Machine-learning estimates for known or invented materials (not simulated directly)

Crystal & Space group & Method & Result \\
\hline
triclinic C₄H₁₄CaN₂O₇ & P1̄, triclinic & ML-r²SCAN+rVV10 & band gap pressure coefficient 4 meV/GPa \\
rhombohedral In₂(CN₂)₃ & R3̄c, rhombohedral & ML-r2SCAN & electron DOS effective mass 0.97 m₀ \\